strontium(10-10) [P63/mmc]/strontium molybdate (001) [I41/a] junction
functional: ML-r2SCAN+rVV10
remark: this method failed a lab check
ideal work of separation (W_sep): 1.12 J/m²

chromium(100) [Im-3m]/lead zirconate (011) [Pbam] junction, lattice match 2
functional: ML-r2SCAN+rVV10
remark: this method failed a lab check
ideal work of separation (W_sep): 1.78 J/m²

thorium oxytelluride (001) [P4/nmm]/Sr3Ti2O7(001) [I4/mmm] junction
functional: ML-r2SCAN+rVV10
remark: this method failed a lab check
ideal work of separation (W_sep): 0.39 J/m²

TmIn3(100) [Pm-3m]/HZO(001) [P21] [ferroelectric hafnia (100)] junction
functional: ML-r2SCAN+rVV10
remark: this method failed a lab check
ideal work of separation (W_sep): 1.81 J/m²

Pnma Cs2S(100) on F-43m InSb(110)
functional: ML-r2SCAN+rVV10
remark: this method failed a lab check
ideal work of separation (W_sep): 0.30 J/m²

dihafnium silicide (001) [I4/mcm]/CZTS(100) [I-4] junction
functional: ML-r2SCAN+rVV10
remark: this method failed a lab check
ideal work of separation (W_sep): 3.40 J/m²

Cmcm HfSi2(021) on F-43m ThNiSn(110)
functional: ML-r2SCAN+rVV10
remark: this method failed a lab check
ideal work of separation (W_sep): 2.40 J/m²

I4/mmm Hf3Te2(001) on Pnna SnWO4(010)
functional: ML-r2SCAN+rVV10
remark: this method failed a lab check
ideal work of separation (W_sep): 0.28 J/m²

nickel monosilicide (001) [Pnma]/lutetium orthovanadate (110) [I41/amd] junction
functional: ML-r2SCAN+rVV10
remark: this method failed a lab check
ideal work of separation (W_sep): 1.34 J/m²

P-6m2 WN(0001) on C2/c Nb2O5(100)
functional: ML-r2SCAN+rVV10
remark: this method failed a lab check
ideal work of separation (W_sep): 3.33 J/m²

Zr3GeO8(001) [I-42m]/Ga2AsP(001) [P-4m2] [zincblende (100)] junction
functional: ML-r2SCAN+rVV10
remark: this method failed a lab check
ideal work of separation (W_sep): 0.89 J/m²

lanthanum hafnate (110) [Fd-3m]/calcium hydride (011) [Pnma] junction
functional: ML-r2SCAN+rVV10
remark: this method failed a lab check
ideal work of separation (W_sep): 0.88 J/m²

Fm-3m LiI(100) on C2/m NbTe2(20-1)
functional: ML-r2SCAN+rVV10
remark: this method failed a lab check
ideal work of separation (W_sep): 0.25 J/m²

I41/amd Sn(100) on Pnma BaNbO3(010)
functional: ML-r2SCAN+rVV10
remark: this method failed a lab check
ideal work of separation (W_sep): 1.28 J/m²

platinum(111) [Fm-3m]/copper tantalum sulfide (110) [P-43m] junction
functional: ML-r2SCAN+rVV10
remark: this method failed a lab check
ideal work of separation (W_sep): 1.68 J/m²

titanium diselenide (0001) [P-3m1]/Sr3As4(110) [Fdd2] junction
functional: ML-r2SCAN+rVV10
remark: this method failed a lab check
ideal work of separation (W_sep): 0.63 J/m²

Fm-3m CaF2(110) on P-43m Cu3VSe4(110)
functional: ML-r2SCAN+rVV10
remark: this method failed a lab check
ideal work of separation (W_sep): 0.58 J/m²

rubidium chloride (100) [Fm-3m]/copper aluminum disulfide (101) [I-42d] junction
functional: ML-r2SCAN+rVV10
remark: this method failed a lab check
ideal work of separation (W_sep): 0.33 J/m²

ZnO2H2(101) [P212121]/silicon(111) [Fd-3m] junction, lattice match 2
functional: ML-r2SCAN+rVV10
remark: this method failed a lab check
ideal work of separation (W_sep): 1.79 J/m²

Fm-3m PaN(100) on P63/mmc Re(0001)
functional: ML-r2SCAN+rVV10
remark: this method failed a lab check
ideal work of separation (W_sep): 3.50 J/m²

I4/m Ti5Se4(110) on P3221 SiO2(10-10)
functional: ML-r2SCAN+rVV10
remark: this method failed a lab check
ideal work of separation (W_sep): 1.71 J/m²

calcium titanate (100) [Pnma]/AlGaN2(100) [Pmc21] [wurtzite (11-20)] junction
functional: ML-r2SCAN+rVV10
remark: this method failed a lab check
ideal work of separation (W_sep): 2.61 J/m²

molybdenum monoboride (001) [I41/amd]/tungsten disulfide (0001) [P63/mmc] junction
functional: ML-r2SCAN+rVV10
remark: this method failed a lab check
ideal work of separation (W_sep): 0.76 J/m²

potassium bismuthide (10-10) [P63/mmc]/SrZn2P2(10-11) [P-3m1] junction
functional: ML-r2SCAN+rVV10
remark: this method failed a lab check
ideal work of separation (W_sep): 0.41 J/m²